{"compound": "MnIn₂Zr₂Se₆", "space_group": "#12", "system": "at 300 K", "method": "ML-r2SCAN+rVV10", "median phonon group velocity (heat-carrying modes) [km/s]": 1.6}
{"compound": "TiWO₅", "space_group": "#136", "system": "at 300 K", "method": "ML-r2SCAN+rVV10", "median phonon group velocity (heat-carrying modes) [km/s]": 3.2}